Crystal	Symmetry	Theory	Electronic polarisability [Å³ per formula unit]
NaH	Fm-3m	ML-r2SCAN and r2SCAN+rVV10	2.68
Be2CrSbO6	P2_1/c, no. 14	ML-HSE06	10.9